ML estimates for real and hypothetical materials (not calculations)

ML-r2SCAN predicts that Mg$_2$In$_5$ (I4/mmm, #139) has a B of 46 GPa.
ML-r2SCAN gives Ca4As2O (I4/mmm) a B of 62 GPa.
ML-r2SCAN predicts that Mg$_{12}$In$_8$Ag$_5$Pd$_6$Rh$_5$Au$_4$ (P4$_2$/mmc, #131) has a B of 107 GPa.
ML-r2SCAN predicts that Sc$_3$Te (Cmcm, #63) has a B of 69 GPa.
ML-r2SCAN predicts that Sr$_2$LaCu$_6$ (P6/mmm, #191) has a B of 54 GPa.
ML-r2SCAN+U gives RbMnMo2O8 (C2/m) a B of 24 GPa.
ML-r2SCAN predicts that Pd$_6$YSb (P4/mmm, #123) has a B of 149 GPa.
ML-r2SCAN predicts that Rh$_2$TiCu (Cmcm, #63) has a B of 218 GPa.
ML-r2SCAN gives HoPt$_2$In (P6$_3$/mmc, #194) a B of 137 GPa.
ML-r2SCAN gives La2ZrV4Fe3 (P-4m2) a B of 71 GPa.
ML-r2SCAN+U predicts that UVSn$_2$O$_6$ (Fmm2, #42) has a B of 62 GPa.
ML-r2SCAN predicts that SrAu3Al4 (P4/mmm) has a B of 92 GPa.
ML-r2SCAN+rVV10 gives ScTlSiGeSe$_6$ (P-31m, #162) a B of 23 GPa.
ML-r2SCAN predicts that NiRu$_5$Si$_4$ (P4/mmm, #123) has a B of 267 GPa.
ML-r2SCAN predicts that BZrP (I4/mmm, #139) has a B of 166 GPa.
ML-r2SCAN+rVV10 predicts that RbSr$_2$Y$_4$TaS$_{11}$ (Pnma, #62) has a B of 52 GPa.